These notes report only estimates from a machine-learned model of what the named methods would give, not calculations or measurements. Some random noise has been added.

Note that the surrogate HSE06 hybrid DFT binding energy E_b (energy cost of separating the pair) for neutral defects for a vacant oxygen site neighboring lanthanum-site magnesium in hexagonal La2O3 (P-3m1) is 4.1 eV.
Entry for a defect pair of Li incorporated on the W sublattice and Ca incorporated on the W sublattice in tungstenite (WS2) (P6_3/mmc): surrogate HSE06 hybrid DFT binding energy (> 0 is attractive) for neutral defects = 0.5 eV.
Here the association energy (positive means attraction) for neutral pair from neutral constituents for interstitial Nb next to interstitial Ti in alpha-quartz GeO2 (P3121) is given by surrogate HSE06 hybrid DFT as about 0.7 eV.
As for the W–vacancy pair (Vac_C–W_C) in diamond (C), the binding energy of the complex (neutral defects, positive = bound) with surrogate HSE06 hybrid DFT comes out at 8.3 eV.
Checked the surrogate HSE06 hybrid DFT pairwise binding energy for Li substituting for Te as a nearest neighbour of an extra vanadium atom on the monolayer in MoTe2 monolayer (remark: all defects neutral) and got 1.15 eV.
At the surrogate HSE06 hybrid DFT level, the complex binding energy for neutral pair from neutral constituents (> 0 is attractive) for a N–Ta defect pair (N_i–Ta_Ca) in calcium fluoride (Fm-3m, #225) is 7.3 eV.
Surrogate HSE06 hybrid DFT binding energy (positive if they attract) (between neutral defects) for Sc_i–As_C in 3C-SiC: about 0.4 eV.
Result for substitutional nitrogen on the oxygen site neighboring a gold interstitial in InGaZnO₄ (indium gallium zinc oxide) (#10, an ordered alloy), surrogate HSE06 hybrid DFT level, binding energy (positive if they attract) (between neutral defects): 1.0 eV.
The binding energy Eb for neutral defects (positive means attraction) obtained with surrogate HSE06 hybrid DFT for a complex of a manganese-for-yttrium substitution and interstitial boron in cubic yttrium oxide is 3.5 eV.
The entry for substitutional Cd on the Al site neighboring Au in an interstitial position in aluminium arsenide records the surrogate HSE06 hybrid DFT association energy (neutral pair from neutral constituents, energy released on pairing) as about 0.9 eV.
